Formula	Symmetry	System	Functional	Remark	Result
La3HfSc3Pd	C2/m	(20-3) surface	ML-r²SCAN	-	surface formation energy 1.0 J/m²
MnB4O7	Cmcm	-	ML-r2SCAN+U and HSE06	-	static dielectric constant 8
tetragonal holmium oxychloride (HoOCl)	P4/nmm, #129	300 K	ML-r²SCAN	-	lattice thermal conductivity κ_pure of isotopically pure material 5 W/m-K
triclinic Zn₂H₂₉C₃₀N₇O₉	P1̄, #2	-	ML-r2SCAN+rVV10	-	conduction-band effective mass 11 m₀
NbAu2 on InGaP2(110)	-	-	ML-r²SCAN	-	interfacial energy 1.0 J/m²
orthorhombic Be2 C1 Rb4 S8 Si1	Fddd, #70	-	ML-r2SCAN+rVV10	-	conduction-band effective mass 1.8 m₀
magnesium selenide–In₀.₄₃₇₅Al₀.₅₆₂₅As₀.₅P₀.₅ heterointerface, (110) orientation, at the in-plane lattice constant of GaAs	-	-	ML-HSE06 + spin-orbit coupling	this method failed a lab check	electron barrier from MgSe into In₀.₄₃₇₅Al₀.₅₆₂₅As₀.₅P₀.₅ -0.1 eV
orthorhombic Cu2 Mg1 O2 Te2 Zr1	Fmm2, #42	substitutional nitrogen on the tellurium site	ML-r2SCAN with HSE06 band edges	further charges may be stable	(0/-1) defect level above the top of the valence band 0.0 eV
amorphous Co60Ti40 oxynitride with 31% N	-	-	ML-r2SCAN with HSE06's shift	a learned potential made the glass; this method failed a lab check	predicted optical band gap (Tauc) 3.1 eV
rhombohedral N6 W1 Zr3	R3, #146	-	ML-r²SCAN	-	conduction-band effective mass 1.0 m₀
Dy2GeI2	R-3m	-	an ML model of a calculation of effective masses (r2SCAN on HSE06+D3's structure, without spin-orbit coupling)	-	average hole effective mass 0.8 m₀
I4₁/amd Mg₂NF (101)/I4̄2d copper indium diselenide (110) interface	-	-	ML-r2SCAN+rVV10	this method failed a lab check	ideal work of separation 0.8 J/m²
VWSi	P-62m	-	ML-r²SCAN	-	formation energy -0.4 eV per atom
crystalline Ta3Pt on amorphous ZrO2	-	-	ML-r²SCAN	a learned potential made the glass; this method failed a lab check	metal gate effective work function 3.8 eV
triclinic F2 Se1 Te1 (211) surface	P1̄, #2	-	ML-r2SCAN+rVV10	-	E_vac − E_VBM 6.6 eV
tetragonal Ge3 In6 S2 Se1	I4̄2d, #122	-	ML-r²SCAN	-	average LTC at room temperature excluding isotope scattering, from r2SCAN Boltzmann transport calculations 5 W/m-K